Surrogate-model predictions

Fm-3m Pt(111) grown on Pnnm FeSe2(010) | ML-estimated r2SCAN+rVV10 (remark: this method failed a lab check: work of separation) | work of separation 2.02 J m⁻²
Pmn2_1 Ag3PS4(100) grown on P2_1/c ZrO2(11-1) | ML-estimated r2SCAN+rVV10 | work of separation 0.62 J m⁻²
P4/nmm WO3(001) on Pm-3m SrZrO3(100) | ML-estimated r2SCAN+rVV10 | work of separation 0.5 J m⁻²
Pt(001) on Y2Si2O7(111) (thortveitite structure) | ML-estimated r2SCAN+rVV10 (remark: this method failed a lab check: a work of adhesion's change between two substrates) | work of separation 1.04 J m⁻²
I-4 Ni3P(110) grown on P6_3/mmc Dy(10-10) | ML-estimated r2SCAN+rVV10 | work of separation 3.35 J m⁻²
I-42m Cu2CdSnS4(001) grown on I4/mmm BaO2(001) | ML-estimated r2SCAN+rVV10 | work of separation 0.51 J m⁻²
Ag(001) in contact with HfGeO4(112) | ML-estimated r2SCAN+rVV10 (remark: this method failed a lab check: a work of adhesion's change between two substrates) | work of separation 1.19 J m⁻²
I4/mcm Ta2Ni(110) grown on Pm-3m LaPd3(110) | ML-estimated r2SCAN+rVV10 | work of separation 4.22 J m⁻²
Pm-3m Ti3AlC(111) grown on Cmcm VB(010) | ML-estimated r2SCAN+rVV10 | work of separation 5.23 J m⁻²
P63/mmc AlTi4N3(0001) on Pm-3m NdZn(111) | ML-estimated r2SCAN+rVV10 | work of separation 3.23 J m⁻²
Pm-3m K3OI(110) grown on Fm-3m Mg2Si(110) | ML-estimated r2SCAN+rVV10 | work of separation 0.24 J m⁻²
P4/mbm Nb3B2(100) grown on R-3m CuAlO2(01-12) | ML-estimated r2SCAN+rVV10 (remark: this method failed a lab check: work of separation) | work of separation 1.89 J m⁻²
Fm-3m TaC(100) grown on P6_3/mmc PtSn(10-10) | ML-estimated r2SCAN+rVV10 | work of separation 1.27 J m⁻²
Ni(111) in contact with Re-terminated ReB2(0001) | ML-estimated r2SCAN+rVV10 (remark: this method has passed no lab check, and failed one on pairs that react) | work of separation 5.16 J m⁻²
P6_3/mmc Ru(0001) grown on R-3m LaCuO2(01-12) | ML-estimated r2SCAN+rVV10 (remark: this method failed a lab check: work of separation) | work of separation 1.61 J m⁻²
P-3m1 TiS2(0001) grown on F-43m BeTe(110) | ML-estimated r2SCAN+rVV10 | work of separation 0.23 J m⁻²
Fm-3m Cu(100) on Fm-3m BaS(100) | ML-estimated r2SCAN+rVV10 (remark: this method failed a lab check: work of separation) | work of separation 0.87 J m⁻²
Pm-3m Ni3Si(100) grown on P6/mmm LaZn5(11-21) | ML-estimated r2SCAN+rVV10 | work of separation 3.74 J m⁻²
P6_222 CrSi2(10-10) grown on P4/nmm BaZrN2(001) | ML-estimated r2SCAN+rVV10 | work of separation 2.12 J m⁻²
Cd(0001) in contact with TaB(111) | ML-estimated r2SCAN+rVV10 (remark: this method has passed no lab check, and failed one on pairs that react) | work of separation 2.08 J m⁻²
Ccce AuSn4(010) on Im-3m Mo(110) | ML-estimated r2SCAN+rVV10 | work of separation 2.96 J m⁻²
P4_2/mnm RuO2(100) grown on P6_3/mmc Ti3SiC2(10-12) | ML-estimated r2SCAN+rVV10 | work of separation 4.48 J m⁻²
P2/c InNbO4(110) grown on P4/nmm BiOF(001) | ML-estimated r2SCAN+rVV10 | work of separation 0.93 J m⁻²
P4/mmm MnPt(101) on Pnma GdScO3(110) | ML-estimated r2SCAN+rVV10 (remark: this method failed a lab check: work of separation) | work of separation 1.49 J m⁻²
R-3c GaF3(10-14) grown on Fm-3m Rb2TeCl6(100) | ML-estimated r2SCAN+rVV10 | work of separation 0.39 J m⁻²
P2_1/c Co2Al9(001) grown on Fm-3m BaO(100) | ML-estimated r2SCAN+rVV10 (remark: this method failed a lab check: work of separation) | work of separation 1.4 J m⁻²
Pmmn Cu3Al(021) grown on Fm-3m LuS(100) | ML-estimated r2SCAN+rVV10 | work of separation 1.84 J m⁻²
Fd-3m SrPd2(100) on Pmmn Cu3Sn(001) | ML-estimated r2SCAN+rVV10 | work of separation 2.21 J m⁻²
Pm-3m LaCd(100) grown on P6/mmm VB2(10-11) | ML-estimated r2SCAN+rVV10 | work of separation 2.87 J m⁻²
Pm-3m ZrIr3(100) grown on Fm-3m CaSe(100) | ML-estimated r2SCAN+rVV10 (remark: this method failed a lab check: work of separation) | work of separation 1.69 J m⁻²
F-43m TmNiSb(110) grown on P6_222 CrSi2(10-10) | ML-estimated r2SCAN+rVV10 | work of separation 3.11 J m⁻²
P-3m1 SiTe2(10-10) grown on I4/mcm Mo5Si3(110) | ML-estimated r2SCAN+rVV10 | work of separation 2.95 J m⁻²